Estimates for ideal, clean interfaces

tetragonal Ga$_{2}$AsP (100) [zincblende (110)]/trigonal Ac$_{2}$O$_{3}$ (0001) by surrogate r²SCAN+rVV10 => work of interfacial separation 1.02 J m-2
InSe (0001) (P-6m2)/cubic GaP (110) by surrogate r²SCAN+rVV10 => work of interfacial separation 0.19 J m-2